Neural-network predictions for materials that may not exist

formula, symmetry, system, functional, result
CsMgAuO₄, Imma, -, ML-r2SCAN shifted to the HSE06 gap, birefringence at 589 nm 0.36
CRu₃, P6̄m2, "neutral point defect V_Ru, at the Ru-rich extreme", ML-r2SCAN, unrelaxed formation energy 2.60 eV